{"compound": "Bi3AlO6", "space_group": "P-1", "system": "(010) surface", "method": "ML-DFT (r2SCAN)", "ionization energy [eV]": 5.08}
{"compound": "Ge2Sb4Te9S3", "space_group": "Cc", "method": "ML-r²SCAN and r²SCAN+rVV10", "static dielectric constant": 50.3}
{"compound": "monoclinic VZnBaF₇(0 1 0) slab", "space_group": "P2₁/c, No. 14", "method": "ML-BEEF-vdW, on RPBE's structures", "adsorption energy of H by BEEF-vdW [eV]": 0.24}
{"compound": "orthorhombic SnCu₄P₄", "space_group": "Cmcm, No. 63", "method": "ML-r²SCAN+rVV10", "bulk modulus [GPa]": 100}
{"compound": "tetragonal Cu₂MoS₄ (copper(I) tetrathiomolybdate)", "space_group": "P4̄2m, No. 111", "system": "N incorporated on the S sublattice", "method": "ML-r²SCAN+rVV10 with HSE06 band edges", "remark": "further charges may be stable", "transition level above valence band (0/-1) [eV]": 0.87}
{"compound": "Nb on AlSb(001)", "method": "ML-DFT (r2SCAN)", "interface energy [J/m²]": 0.58}
{"compound": "orthorhombic Cu₂₈CoMn₇Y(0 1 3) slab", "space_group": "Fmmm, No. 69", "method": "ML-DFT (r2SCAN)", "work function [eV]": 4.31}
{"compound": "tetragonal Ga₄Ta₁₃ZrC₄", "space_group": "I4/mmm, No. 139", "method": "ML-DFT (r2SCAN)", "bulk modulus [GPa]": 214}
{"compound": "tetragonal Ga₂Mg₄Sr", "space_group": "P4₂/mnm, No. 136", "method": "ML-DFT (r2SCAN)", "formation energy [eV per atom]": -0.25}
{"compound": "Ga6Ba5Al", "space_group": "Immm", "method": "ML-DFT (r2SCAN)", "bulk modulus [GPa]": 30.4}
{"compound": "monoclinic V₃GaO₉", "space_group": "P2₁/c, No. 14", "method": "ML-DFT (r2SCAN)", "shear modulus [GPa]": 29.1}
{"compound": "cubic HgZn(1 1 0) slab", "space_group": "Pm3̄m, No. 221", "method": "ML-r²SCAN+rVV10", "work function [eV]": 4.44}
{"compound": "tetragonal Pa₄ErNd₃O₁₆", "space_group": "P4̄m2, No. 115", "method": "ML-DFT (r2SCAN)", "shear modulus [GPa]": 82}
{"compound": "cubic K₇Cs(1 0 0) slab", "space_group": "Fm3̄m, No. 225", "method": "ML-DFT (r2SCAN)", "surface energy [J/m²]": 0.10}
{"compound": "orthorhombic ZnSc₄Ca(2 2 1) slab", "space_group": "Cmmm, No. 65", "method": "ML-DFT (r2SCAN)", "work function [eV]": 3.28}
{"compound": "GaAs0.5Sb0.5/ZnS0.25Se0.0625Te0.6875 on InP(001)", "method": "ML-HSE06 with spin–orbit coupling", "remark": "this method failed a lab check", "electron barrier from the first layer into the second [eV]": 0.44}
{"compound": "monolayer WSSe (Se side down) on Td-WTe2", "method": "ML-r²SCAN+rVV10", "unrelaxed work of separation [J/m²]": 0.27}
{"compound": "Mo(110) on PdCoO2(01−12) (delafossite structure)", "method": "ML-r²SCAN+rVV10", "remark": "this method failed a lab check", "work of separation [J/m²]": 3.50}
{"compound": "film of largely disordered Zr₃Os on amorphous ZrO₂, with 2 O/nm² at the interface", "method": "ML-DFT (r2SCAN)", "remark": "a learned potential made the glass; this method failed a lab check", "effective work function [eV]": 3.57}
{"compound": "Nb", "space_group": "P63/mmc", "system": "Nb migration by the vacancy mechanism, path: the easiest", "method": "ML-r²SCAN on a learned potential's paths", "migration barrier [eV]": 0.42}
{"compound": "La0.5Bi0.5Ga0.75In0.25O3/SrTiO3 on KTa0.5Nb0.5O3(001)", "method": "an ML model of a dielectric-dependent hybrid with spin–orbit coupling", "remark": "this method failed a lab check", "electron barrier from the first layer into the second [eV]": -0.99}
{"compound": "antifluorite sodium oxide", "system": "Naᵢ migration, ion charge: 1, path: the easiest", "method": "ML-r²SCAN on a learned potential's paths", "migration barrier [eV]": 0.37}
{"compound": "a-Te₀.₇₇Nb₀.₂₃O₁.₉₃N₀.₁₂₃", "method": "ML-r²SCAN+rVV10", "remark": "a learned potential made the glass", "density [g/cm³]": 5.30}
{"compound": "tetragonal Hf₄Sr₃RaO₁₂", "space_group": "I4mm, No. 107", "method": "ML-r²SCANh", "electronic permittivity": 3.98}
{"compound": "film of Na(110) on Ta₂O₅(100)", "method": "ML-r²SCAN+rVV10", "remark": "this method failed a lab check", "work of separation [J/m²]": 0.94}
{"compound": "B4Sn2PN2", "space_group": "C2/m", "method": "ML-r²SCAN+rVV10", "formation energy [eV per atom]": -0.57}
{"compound": "P21/m TaS3(10-2) on P4/mmm MnIr(110)", "method": "ML-r²SCAN+rVV10", "remark": "this method failed a lab check", "work of separation [J/m²]": 1.93}
{"compound": "rhombohedral PtHgO₃", "space_group": "R3̄, No. 148", "method": "ML-r²SCAN, averaged at 300 K, over all directions", "mean hole mass [mₑ]": 2.15}
{"compound": "a-Al₀.₅₃Si₀.₃₃Hf₀.₁₄O₁.₆₀₈N₀.₀₈₅", "method": "ML-r²SCAN with HSE06's shift", "remark": "a learned potential made the glass; this method failed a lab check", "estimated Tauc gap [eV]": 5.70}
{"compound": "amorphous Ga57B38Si5 oxide", "method": "ML-DFT (r2SCAN)", "remark": "a learned potential made the glass", "static dielectric constant": 7.8}
{"compound": "Tl6SbF12", "space_group": "P-1", "method": "ML-DFT (r2SCAN)", "remark": "without LO-TO splitting", "highest zone-center phonon [cm⁻¹]": 575}
{"compound": "tetragonal O₃Ge", "space_group": "P4₂/n, No. 86", "system": "Oᵢ migration, path: the easiest", "method": "ML-r²SCAN on a learned potential's paths", "migration barrier [eV]": 0.83}